Calculated results with some random noise added

approximate HSE06 hybrid DFT predicts that In on Hf's site next to interstitial H in monoclinic HfO2 (P21/c) has a binding energy of the complex (Fermi level at the conduction band minimum, positive means attraction) of -0.11 eV.

approximate HSE06 hybrid DFT predicts that F hopping between interstitial positions in cubic SiC (F-43m) (3C, 1- charge state) (remark: At the lowest form or the saddle a carrier is only weakly bound, and spreads over much of the supercell; At the highest saddle the closed shell isn't the lowest electronic state) has an E_mig for 3D diffusion of 3.15 eV.